At the ML-r2SCAN+rVV10 level, Ge11H9ClO4 (P2_1) shows an estimated band gap of 1.82 eV.